Within an ML model of a dielectric-dependent hybrid with spin–orbit coupling, β-Al0.25In0.25Ga1.5O3/β-Al1.25Ga0.75O3 on β-Ga2O3(010) (remark: this method failed a lab check) is found to have a barrier height for electrons going from β-Al0.25In0.25Ga1.5O3 to β-Al1.25Ga0.75O3 of 1.29 eV. a PbGe0.75Ti0.25O3/CaGe0.5Sn0.5O3 heterostructure, strained to Ba0.5Pb0.5TiO3 (001) was studied in an ML model of a dielectric-dependent hybrid with spin–orbit coupling (remark: this method failed a lab check), where its barrier height for electrons going from PbTi0.25Ge0.75O3 to CaSn0.5Ge0.5O3 equals 0.30 eV. Within an ML model of a dielectric-dependent hybrid with spin–orbit coupling, CaTiO3/SrZrO3 on SrTiO3(001) (remark: this method failed a lab check) is found to have a barrier height for electrons going from CaTiO3 to SrZrO3 of 1.54 eV. a SrTi0.5Zr0.5O3/silver niobate heterostructure, strained to SrTiO3 (001) was studied in an ML model of a dielectric-dependent hybrid with spin–orbit coupling (remark: this method failed a lab check), where its barrier height for electrons going from SrZr0.5Ti0.5O3 to AgNbO3 equals -1.41 eV. a PbGe0.75Ti0.25O3/sodium antimonate heterostructure, strained to La0.5Bi0.5AlO3 (001) was studied in an ML model of a dielectric-dependent hybrid with spin–orbit coupling (remark: this method failed a lab check), where its barrier height for electrons going from PbTi0.25Ge0.75O3 to NaSbO3 equals -0.82 eV. Within an ML model of a dielectric-dependent hybrid with spin–orbit coupling, a β-Ga1.75Al0.25O3/β-Al1.25In0.25Ga0.5O3 heterostructure, strained to β-AlIn0.25Ga0.75O3 (001) (remark: this method failed a lab check) is found to have a barrier height for electrons going from β-Al0.25Ga1.75O3 to β-Al1.25In0.25Ga0.5O3 of 0.46 eV. Within an ML model of a dielectric-dependent hybrid with spin–orbit coupling, a lanthanum lutetium oxide/Pb0.5Sr0.5HfO3 heterostructure, strained to BaHf0.25Ti0.75O3 (001) (remark: this method failed a lab check) is found to have a barrier height for electrons going from LaLuO3 to Sr0.5Pb0.5HfO3 of -2.19 eV. a β-Al0.25In0.5Ga1.25O3/β-Al0.75In0.5Ga0.75O3 heterostructure, strained to β-Al1.25In0.25Ga0.5O3 (001) was studied in an ML model of a dielectric-dependent hybrid with spin–orbit coupling (remark: this method failed a lab check), where its barrier height for electrons going from β-Al0.25In0.5Ga1.25O3 to β-Al0.75In0.5Ga0.75O3 equals 0.24 eV. Within an ML model of a dielectric-dependent hybrid with spin–orbit coupling, a β-Ga0.5Al1.5O3/β-Ga1.25Al0.75O3 heterostructure, strained to β-Al1.25Ga0.75O3 (010) (remark: this method failed a lab check) is found to have a barrier height for electrons going from β-Al1.5Ga0.5O3 to β-Al0.75Ga1.25O3 of -0.75 eV. Within an ML model of a dielectric-dependent hybrid with spin–orbit coupling, a SrTi0.25Sn0.75O3/strontium germanate heterostructure, strained to SrGeO3 (001) (remark: this method failed a lab check) is found to have a barrier height for electrons going from SrSn0.75Ti0.25O3 to SrGeO3 of -2.58 eV. Within an ML model of a dielectric-dependent hybrid with spin–orbit coupling, β-AlInO3/β-Ga2O3 on β-In0.25Ga1.75O3(−201) (remark: this method failed a lab check) is found to have a barrier height for electrons going from β-AlInO3 to β-Ga2O3 of -0.45 eV. BaSn0.75Ti0.25O3/Ba0.5Pb0.5HfO3 on PrScO3(001) was studied in an ML model of a dielectric-dependent hybrid with spin–orbit coupling (remark: this method failed a lab check), where its barrier height for electrons going from BaSn0.75Ti0.25O3 to Ba0.5Pb0.5HfO3 equals 0.46 eV. a silver niobate/LaSc0.5Al0.5O3 heterostructure, strained to K0.5Na0.5Ta0.25Nb0.75O3 (001) was studied in an ML model of a dielectric-dependent hybrid with spin–orbit coupling (remark: this method failed a lab check), where its barrier height for electrons going from AgNbO3 to LaAl0.5Sc0.5O3 equals 3.26 eV. Within an ML model of a dielectric-dependent hybrid with spin–orbit coupling, β-In0.25Ga1.75O3/β-Al0.5In0.5GaO3 on β-Ga2O3(−201) (remark: this method failed a lab check) is found to have a barrier height for electrons going from β-In0.25Ga1.75O3 to β-Al0.5In0.5GaO3 of 0.14 eV. a Ba0.5Pb0.5Hf0.75Sn0.25O3/calcium zirconate heterostructure, strained to Sr0.5Pb0.5TiO3 (001) was studied in an ML model of a dielectric-dependent hybrid with spin–orbit coupling (remark: this method failed a lab check), where its barrier height for electrons going from Ba0.5Pb0.5Hf0.75Sn0.25O3 to CaZrO3 equals 1.37 eV. Within an ML model of a dielectric-dependent hybrid with spin–orbit coupling, a β-In0.5Al0.5GaO3/β-Ga2O3 heterostructure, strained to β-Al1.25In0.25Ga0.5O3 (001) (remark: this method failed a lab check) is found to have a barrier height for electrons going from β-Al0.5In0.5GaO3 to β-Ga2O3 of 0.09 eV. Within an ML model of a dielectric-dependent hybrid with spin–orbit coupling, a lanthanum lutetium oxide/Pb0.5Ba0.5ZrO3 heterostructure, strained to PbSnO3 (001) (remark: this method failed a lab check) is found to have a barrier height for electrons going from LaLuO3 to Ba0.5Pb0.5ZrO3 of -2.36 eV. a Pb0.5Ba0.5SnO3/lead titanate heterostructure, strained to BaSnO3 (001) was studied in an ML model of a dielectric-dependent hybrid with spin–orbit coupling (remark: this method failed a lab check), where its barrier height for electrons going from Ba0.5Pb0.5SnO3 to PbTiO3 equals 0.37 eV. Within an ML model of a dielectric-dependent hybrid with spin–orbit coupling, a Na0.5K0.5TaO3/strontium hafnate heterostructure, strained to SrTiO3 (001) (remark: this method failed a lab check) is found to have a barrier height for electrons going from K0.5Na0.5TaO3 to SrHfO3 of 2.25 eV. a β-Ga2O3/β-Al1.25In0.5Ga0.25O3 heterostructure, strained to β-Al0.75In0.5Ga0.75O3 (001) was studied in an ML model of a dielectric-dependent hybrid with spin–orbit coupling (remark: this method failed a lab check), where its barrier height for electrons going from β-Ga2O3 to β-Al1.25In0.5Ga0.25O3 equals 0.51 eV. a PbGe0.75Ti0.25O3/calcium stannate heterostructure, strained to PbZrO3 (001) was studied in an ML model of a dielectric-dependent hybrid with spin–orbit coupling (remark: this method failed a lab check), where its barrier height for electrons going from PbTi0.25Ge0.75O3 to CaSnO3 equals 0.46 eV. Within an ML model of a dielectric-dependent hybrid with spin–orbit coupling, a β-Ga1.75Al0.25O3/β-In0.5Al0.5GaO3 heterostructure, strained to β-Al0.25In0.25Ga1.5O3 (010) (remark: this method failed a lab check) is found to have a barrier height for electrons going from β-Al0.25Ga1.75O3 to β-Al0.5In0.5GaO3 of -0.29 eV. Within an ML model of a dielectric-dependent hybrid with spin–orbit coupling, a lead titanate/LaSc0.5Ga0.5O3 heterostructure, strained to SrTiO3 (001) (remark: this method failed a lab check) is found to have a barrier height for electrons going from PbTiO3 to LaGa0.5Sc0.5O3 of 3.10 eV. a barium stannate/YLuO3 heterostructure, strained to BaTi0.25Ge0.75O3 (001) was studied in an ML model of a dielectric-dependent hybrid with spin–orbit coupling (remark: this method failed a lab check), where its barrier height for electrons going from BaSnO3 to YLuO3 equals 3.86 eV. a β-Al0.75In0.5Ga0.75O3/β-Ga1.75Al0.25O3 heterostructure, strained to β-In0.5Ga1.5O3 (001) was studied in an ML model of a dielectric-dependent hybrid with spin–orbit coupling (remark: this method failed a lab check), where its barrier height for electrons going from β-Al0.75In0.5Ga0.75O3 to β-Al0.25Ga1.75O3 equals -0.05 eV. Within an ML model of a dielectric-dependent hybrid with spin–orbit coupling, β-Al0.25In0.5Ga1.25O3/β-AlGaO3 on β-Al1.25In0.25Ga0.5O3(001) (remark: this method failed a lab check) is found to have a barrier height for electrons going from β-Al0.25In0.5Ga1.25O3 to β-AlGaO3 of 1.19 eV. a β-AlGaO3/β-Al0.25In0.25Ga1.5O3 heterostructure, strained to β-Al1.25Ga0.75O3 (010) was studied in an ML model of a dielectric-dependent hybrid with spin–orbit coupling (remark: this method failed a lab check), where its barrier height for electrons going from β-AlGaO3 to β-Al0.25In0.25Ga1.5O3 equals -1.24 eV. Within an ML model of a dielectric-dependent hybrid with spin–orbit coupling, β-Al0.25Ga1.75O3/β-Al1.25In0.25Ga0.5O3 on β-Al0.5In0.25Ga1.25O3(010) (remark: this method failed a lab check) is found to have a barrier height for electrons going from β-Al0.25Ga1.75O3 to β-Al1.25In0.25Ga0.5O3 of 0.50 eV. a β-Al0.75In0.5Ga0.75O3/β-Al1.5In0.25Ga0.25O3 heterostructure, strained to β-Al0.25Ga1.75O3 (−201) was studied in an ML model of a dielectric-dependent hybrid with spin–orbit coupling (remark: this method failed a lab check), where its barrier height for electrons going from β-Al0.75In0.5Ga0.75O3 to β-Al1.5In0.25Ga0.25O3 equals 0.84 eV. a SrHf0.25Zr0.75O3/Sr0.5Ca0.5Sn0.75Ge0.25O3 heterostructure, strained to SrTiO3 (001) was studied in an ML model of a dielectric-dependent hybrid with spin–orbit coupling (remark: this method failed a lab check), where its barrier height for electrons going from SrZr0.75Hf0.25O3 to Sr0.5Ca0.5Sn0.75Ge0.25O3 equals -1.68 eV. La0.5Bi0.5ScO3/KTaO3 on NaNbO3(001) was studied in an ML model of a dielectric-dependent hybrid with spin–orbit coupling (remark: this method failed a lab check), where its barrier height for electrons going from La0.5Bi0.5ScO3 to KTaO3 equals -1.09 eV. Within an ML model of a dielectric-dependent hybrid with spin–orbit coupling, a β-Ga1.75Al0.25O3/β-Al1.25In0.25Ga0.5O3 heterostructure, strained to β-Al0.5In0.5GaO3 (−201) (remark: this method failed a lab check) is found to have a barrier height for electrons going from β-Al0.25Ga1.75O3 to β-Al1.25In0.25Ga0.5O3 of 0.61 eV.